Within ML-HSE, CsNaSiAs2 in No. 2 is found to have an optical permittivity ε_opt of 5.7.
Within ML-HSE06 + SOC, a Ga0.4375Al0.5625Sb/In0.375Al0.625As0.75Sb0.25 heterostructure (substrate: InAs(001)) (remark: this method failed a lab check) is found to have a CBM of In0.375Al0.625As0.75Sb0.25 relative to Al0.5625Ga0.4375Sb of -0.5 eV.
Within ML-r²SCAN, Ca3IrN3 in No. 63 is found to have a shear modulus of elasticity of 55 GPa.
Within ML-r2SCAN+rVV10, C9H3F5O2 in P-1 is found to have a shear modulus of elasticity of 6 GPa.
Within ML-r2SCAN+rVV10, Y3Pa5Zn3Ni in Pmm2 is found to have an enthalpy of formation of -0.1 eV per atom.
an AgTaO3/BaSn0.5Zr0.5O3 heterostructure (substrate: LaGaO3(001)) was studied in an ML model of a dielectric-dependent hybrid + SOC (remark: this method failed a lab check), where its VBM of AgTaO3 relative to BaZr0.5Sn0.5O3 equals 1.1 eV.
Within ML-HSE, the (1 0 -1) facet of BaSr2Al2P4 in No. 12 (from the bulk band edges) is found to have a VBM depth below vacuum of 3.8 eV.
NbMnGe2 in No. 129 was studied in ML-r²SCAN, where its bulk resistivity at room temperature equals 54 μΩ-cm.
Within ML-r²SCAN, the (10-11) surface of MgNi2 in P63/mmc is found to have an E_surf of 1.9 J m⁻².
Within an ML model of the study of a defect (r2SCAN, against HSE06's band edges), the point defect V_Se in Cs2Zn3Se4 in No. 69 (remark: further charges may be stable) is found to have a defect formation energy E_f (E_F at midgap, most favorable chemical potentials) of 1.5 eV.
Within ML-r²SCAN, Sr2InSn3 in No. 8 is found to have an enthalpy of formation of -0.5 eV per atom.
Within ML-r2SCAN+rVV10, V2BiSb in No. 187 is found to have an enthalpy of formation of -0.1 eV per atom.
Within ML-r2SCAN+rVV10, Ga3SbAs4 in Pmmm is found to have an ω_p of 5.5 eV.
amorphous Ge-S-Te-Al (22 at.% S, 21 at.% Te and 10 at.% Al, balance Ge) was studied in ML-r2SCAN+D3 (remark: a learned potential made the glass), where its predicted band gap excluding tail states equals 1.3 eV.
Within ML-r2SCAN+rVV10, arsenopyrite-type FeSbS is found to have an enthalpy of formation of -0.3 eV per atom.
amorphous La0.5Ti0.5O1.5N0.17 on 4H-SiC was studied in ML-r2SCAN with hybrid band edges (remark: a learned potential made the glass; this method failed a lab check), where its CBM of La0.5Ti0.5O1.5N0.17 relative to 4H-SiC equals -0.1 eV.
Within ML-HSE, the point defect Nb_C in C8H11N5 in No. 2 (remark: further charges may be stable) is found to have a (+/0) charge transition level above the VBM of 2.0 eV.
Within ML-r2SCAN with HSE06 band edges, the point defect K_Ba in BaGa2Si2O8 in No. 15 (remark: further charges may be stable) is found to have a (0/-) charge transition level above the VBM of 1.6 eV.
Within ML-r2SCAN+rVV10 with HSE06 band edges, the point defect Li_Zn in CsHoZnTe3 in No. 63 (in the growth that favours it most) (remark: further charges may be stable) is found to have a ΔH_f (E_F = E_VBM + E_g/2) of -0.4 eV.
Within ML-r2SCAN+rVV10, the (1 5 1) facet of Sc5O2 in No. 63 is found to have a WF of 3.3 eV.
The point defect V_Zn in Zn3Be2SiP2Se4 in No. 2 was studied in ML-r2SCAN+rVV10 with HSE06 band edges (remark: further charges may be stable), where its (0/-) charge transition level above the VBM equals 0.6 eV.
Within ML-r2SCAN+rVV10, quasi-harmonic to first order, Al4Sc3 in No. 8 is found to have a mean linear thermal expansion coefficient at 300 K from r2SCAN of 11 10⁻⁶/K.
Within ML-r2SCAN+rVV10 with HSE06 band edges, Li on Ca's site in Mg2Ca2TeSe3 in C2 (in the growth that favours it most) (remark: further charges may be stable) is found to have a ΔH_f (E_F = E_VBM + E_g/2) of 0.4 eV.
Y8Ca2Ag in No. 5 was studied in ML-r²SCAN, where its ω_p equals 1.3 eV.